Surrogate-model predictions

| Compound | Method | Remark | Work of separation [J/m²] |
|---|---|---|---|
| Nb2AlC(0001) (P63/mmc) grown on YScO3(110) (Pnma) | estimated r2SCAN+rVV10 | this method failed a lab check: work of separation | 2.1 |
| MoO2(010) (P21/c) grown on Nb(111) (Im-3m) | estimated r2SCAN+rVV10 | - | 3.41 |
| Pm-3n Nb3Te(110) on Fd-3m MgSc2S4(110) | estimated r2SCAN+rVV10 | this method failed a lab check: work of separation | 2.23 |
| VP(10-10) (P63/mmc) grown on Pd(100) (Fm-3m) | estimated r2SCAN+rVV10 | - | 3.72 |
| CuS(0001) (P63/mmc) grown on IrGe4(0001) (P3121) | estimated r2SCAN+rVV10 | - | 1.38 |
| V(110)/MoC(10−11) (tungsten carbide structure) interface | estimated r2SCAN+rVV10 | this method has passed no lab check, and failed one on pairs that react | 5.15 |
| Ag(110) (Fm-3m) grown on KH(100) (Fm-3m) | estimated r2SCAN+rVV10 | this method failed a lab check: work of separation | 0.69 |
| VNi3(112) (I4/mmm) grown on CuAlS2(101) (I-42d) | estimated r2SCAN+rVV10 | this method failed a lab check: work of separation | 1.98 |
| LaGa2(10-12) (P6/mmm) grown on Pb(100) (Fm-3m) | estimated r2SCAN+rVV10 | - | 1.5 |
| Ir(001)/RuSi(110) (caesium chloride structure) interface | estimated r2SCAN+rVV10 | this method has passed no lab check, and failed one on pairs that react | 4.71 |
| Im-3m W(111) on Pm-3m YbIn(111) | estimated r2SCAN+rVV10 | - | 3.02 |
| P63/mmc CuS(0001) on Fm-3m Na2O(111) | estimated r2SCAN+rVV10 | this method failed a lab check: work of separation | 0.95 |
| MoO2(010) (P21/c) grown on CuAl2(211) (I4/mcm) | estimated r2SCAN+rVV10 | - | 1.86 |
| Mg(0001)/MoSi-terminated Mo3Si(001) (A15 structure) interface | estimated r2SCAN+rVV10 | this method has passed no lab check, and failed one on pairs that react | 2.2 |
| TaGe2(0001) (P6222) grown on TiSi2(001) (Fddd) | estimated r2SCAN+rVV10 | - | 4.39 |
| LiBr(100) (Fm-3m) grown on WO3(001) (P4/nmm) | estimated r2SCAN+rVV10 | - | 0.33 |
| CaWO4(112) (I41/a) grown on Bi2Te3(0001) (R-3m) | estimated r2SCAN+rVV10 | - | 0.28 |
| CuPd(110) on GaN(11−20) (wurtzite structure) | estimated r2SCAN+rVV10 | this method failed its lab check | 2.02 |
| PbTiO3(110) (Pm-3m) grown on Sb2S3(100) (Pnma) | estimated r2SCAN+rVV10 | - | 0.64 |
| Pt(100) (Fm-3m) grown on YbHg(100) (Pm-3m) | estimated r2SCAN+rVV10 | - | 4.42 |
| HoHg(110) (Pm-3m) grown on Ti6O(10-10) (P-31c) | estimated r2SCAN+rVV10 | - | 2.89 |
| P63/mmc Ta4AlC3(0001) on Fm-3m Rb2Te(111) | estimated r2SCAN+rVV10 | this method failed a lab check: work of separation | 0.96 |
| Ca(111)/Sr-terminated SrZrO3(101) (orthorhombic perovskite structure) interface | estimated r2SCAN+rVV10 | this method failed a lab check: a work of adhesion's change between two substrates | 0.93 |
| P4/nmm ZrSiSe(001) on Cmcm ZrSi2(001) | estimated r2SCAN+rVV10 | - | 0.87 |
| Co2MnSi(110) (Fm-3m) grown on SrCl2(110) (Fm-3m) | estimated r2SCAN+rVV10 | this method failed a lab check: work of separation | 0.58 |
| DyH2(111) (Fm-3m) grown on NbB(010) (Cmcm) | estimated r2SCAN+rVV10 | - | 2.65 |
| Pm-3m PrB6(111) on Pm-3m TiRu(110) | estimated r2SCAN+rVV10 | - | 3.2 |
| MgAu(100) (Pm-3m) grown on RuO2(100) (P42/mnm) | estimated r2SCAN+rVV10 | - | 2.83 |
| Fm-3m ScSe(100) on Pnma LaYO3(100) | estimated r2SCAN+rVV10 | this method failed a lab check: work of separation | 1.15 |
| Pm-3m SrMg(111) on P-3m1 Mg3Sb2(0001) | estimated r2SCAN+rVV10 | this method failed a lab check: work of separation | 1.29 |
| PrMg(111) (Pm-3m) grown on ZrC(100) (Fm-3m) | estimated r2SCAN+rVV10 | - | 1.97 |
| Ir2Si(100) (Pnma) grown on HfMo2(110) (Fd-3m) | estimated r2SCAN+rVV10 | - | 5.96 |